# Properties predicted by machine learning for known or invented materials

With ML-r2SCAN, we obtain for hexagonal Pd3Pt4 (space group P63/m, no. 176) a bulk modulus B of 227 GPa.

With ML-r2SCAN+rVV10, we obtain for hexagonal Sr4Ge3S9Cl2 (space group P63, no. 173) a bulk modulus B of 37.6 GPa.

Calculations on tetragonal La2Ni3PtGa4 (space group P-4m2, no. 115) with ML-r2SCAN yield a bulk modulus B of 112 GPa.

With ML-r2SCAN, we obtain for monoclinic Ho4GeSb2Se (space group P2/m, no. 10) a bulk modulus B of 70 GPa.